Learned estimates of DFT results (not simulated directly)

[ML-r2SCAN] ScAuIr (space group P-62m): ε2 at 0.75 eV excluding the intraband (Drude) term = 36.6
[ML-r2SCAN] Hf5Zn2Ga2 (space group P-4c2): ε2 at 0.75 eV excluding the intraband (Drude) term = 44.3
[ML-r2SCAN] Ca2Ag4GaZn3 (space group P-4m2): ε2 at 0.75 eV excluding the intraband (Drude) term = 59
[ML-r2SCAN] ZrCuN2 (space group P4/nmm): ε2 at 0.75 eV excluding the intraband (Drude) term = 7.6
[ML-r2SCAN] Sr2Au9Th6 (space group R-3c): ε2 at 0.75 eV excluding the intraband (Drude) term = 62
[ML-r2SCAN] Yb3Zn (space group Pm-3m): ε2 at 0.75 eV excluding the intraband (Drude) term = 61
[ML-r2SCAN] Sc2RhPtS4 (space group Amm2): ε2 at 0.75 eV excluding the intraband (Drude) term = 11.2
[ML-r2SCAN] Y3Ga4B5Ru3Rh6 (space group P2_1): ε2 at 0.75 eV excluding the intraband (Drude) term = 32.3
[ML-r2SCAN] ordered Ba0.75Sr0.25Mg2PdPt (space group Pmm2): ε2 at 0.75 eV excluding the intraband (Drude) term = 44.3
[ML-r2SCAN] Ca4Zn7Fe7AgAu (space group P-4m2): ε2 at 0.75 eV excluding the intraband (Drude) term = 50.3
[ML-r2SCAN] Pd5CuZn4 (space group P4/mmm): ε2 at 0.75 eV excluding the intraband (Drude) term = 24.2
[ML-r2SCAN] Sc6MgRu5 (space group Immm): ε2 at 0.75 eV excluding the intraband (Drude) term = 46.4